| Formula | Symmetry | Case | Method | Surface energy σ [J m⁻²] |
|---|---|---|---|---|
| Y7K4Ge6 | C2/m | (001) surface | ML-DFT (r2SCAN) | 0.3 |
| HfRh2Au | P4/mmm | (212) surface | ML-DFT (r2SCAN) | 2.2 |
| FeNiSb₆ | Pn3̄ | (111)-oriented surface | ML-DFT (r2SCAN) | 0.8 |
| MgAt₂F₄ | Fddd | (110)-oriented surface | ML-DFT (r2SCAN) | 0.2 |